These notes report only estimates from a machine-learned model of what the named methods would give, not calculations or measurements. Some random noise has been added.

The value we adopt for the ML-predicted HSE06 hybrid DFT pair binding energy (isolated defects minus complex) for neutral defects of the Mo–In complex (Mo_i–In_N) in sinoite (Si2N2O) is about 5.10 eV.
The ML-predicted HSE06 hybrid DFT binding energy Eb (energy released on pairing) for neutral pair from neutral constituents for As(Ge)-As(Ge) in diamond-cubic Ge is about 0.4 eV.
[ML-predicted r2SCAN meta-GGA] The relaxed film-substrate work of separation for the interface between Sb(0001) and rutile-structured TiO2(110) containing 4.2 atoms/nm² of S (remark: not checked against measurements) is 0.1 J/m^2.
Property: film-substrate work of separation (including relaxation, with the impurity remaining on the surface where it is more stable); system: the Nb(110)/tetragonal zirconia-structured HfO2(101) junction incorporating 3.0 atoms of C per square nanometre (remark: not checked against measurements); ML-predicted r2SCAN meta-GGA value: 1.79 J/m^2.
